Every entry in this file is a machine-learned estimate of what the listed functional would return, not a calculated or measured result. Some random noise has been added.

The table lists the estimated HSE06 pairing energy (isolated neutral defects minus neutral pair, positive if bound) for Ag at a site normally held by Si directly beside substitutional vanadium on the Ge site in SiGe, ordered as zinc blende (the real alloy is random) as 1.25 eV.
The defect binding energy (pair and separate parts all uncharged, positive means bound) that estimated HSE06 assigns to the 1NN complex of the Se_Si substitutional defect with an extra Mn atom between lattice sites in SiGe, ordered as zinc blende (the real alloy is random) is 0.8 eV.
Result for a complex of an extra Na atom between lattice sites and one Mo atom in place of a host Si atom at nearest-neighbour separation in Si (Fd-3m), estimated HSE06 level, pair binding strength (energy by which the neutral pair lies below its separate neutral constituents): 1.53 eV.
Within the estimated HSE06 approximation, the defect-pair binding energy for a complex of Y at a site normally held by Si and a substitutional Mn atom at nearest-neighbour separation in Si (Fd-3m) (remark: all defects neutral) takes the value 2.2 eV.
The estimated HSE06 defect binding energy (pair and separate parts all uncharged, positive means bound) for a vacancy left by a missing Ge atom and Hf at an interstitial site on neighbouring sites in SiGe, ordered as zinc blende (the real alloy is random) is about 2.51 eV.
Based on estimated HSE06, the binding energy (energy released when two neutral defects form a neutral pair) for SiGe, ordered as zinc blende (the real alloy is random) with Ta at an interstitial site sitting right next to Be at a site normally held by Si is estimated at 1.7 eV.
For substitutional Be as a nearest neighbour of substitutional vanadium on the Ge site in germanium (remark: all defects neutral), estimated HSE06 gives the binding energy as 0.26 eV.
[estimated HSE06] The pair stabilization energy (energy saved by combining two neutral defects into a neutral complex) for an interstitial Mn atom as a nearest neighbour of one S atom in an interstitial position in silicon is 1.45 eV.
The estimated HSE06 value of the pair binding energy (energy of the isolated neutral defects minus that of the neutral pair) for Sr at a site normally held by Ge adjacent to substitutional Al on the Si site in SiGe (F-43m) is 1.34 eV.
The short answer is that the estimated HSE06 defect binding energy (pair and separate parts all uncharged, positive means bound) for SiGe (F-43m) with Re substituting for Ge sitting right next to substitutional Na on the Ge site is about 0.75 eV.
With the estimated HSE06 functional, the neutral complex binding energy for SiGe with one Fe atom in place of a host Ge atom sitting right next to Fe substituting for Si works out to about 1.3 eV.
In the case of the Co_i defect immediately neighbouring an extra Ti atom between lattice sites in Si (Fd-3m), the binding energy (energy released when two neutral defects form a neutral pair) from estimated HSE06 is 1.38 eV.
For the complex formed when the Na_i defect joins the vacancy-dopant cluster MgV in Si (Fd-3m), the capture energy (drop in energy on adding one neutral interstitial to the neutral cluster) at the estimated HSE06 level of theory is 2.3 eV.
Our estimated HSE06 estimate of the total cluster binding energy for a monovacancy with one Te and three Sb substituted in its first shell in Si (remark: all defects neutral) is about 7.4 eV.
For the dopant-decorated vacancy Zn4V in Ge (Fd-3m) (remark: all defects neutral), estimated HSE06 gives the cumulative binding energy as about 3.95 eV.
